Estimates from a network trained on simulations for real and hypothetical materials (not calculations).

ML-r2SCAN+U run on MgSeFe4O8 (P-1), at 300 K finished: isotopically pure lattice thermal conductivity = 5.8 W/(m·K)